Formula; Space group; Method; Highest polar LO phonon frequency [1/cm]
Cs6ZnAs2Se; #166; ML-r2SCAN and r2SCAN+rVV10; 299
Ca11Fe14O32; #5; ML-r²SCAN; 711
CaBi2O4; #122; ML-r²SCAN; 588
Ca3Be25P12S8O2; #14; ML-r2SCAN+rVV10 and r2SCAN; 796
Sb3CuGeS7; #173; ML-r²SCAN; 400
Sr6La3FeCo2O15; #15; ML-r2SCAN+U and HSE06; 673
KAuGeS3; #14; ML-r2SCAN+rVV10 and r2SCAN; 433
Ba6Al9GaFe4O27; #5; ML-r2SCAN+U and HSE06; 946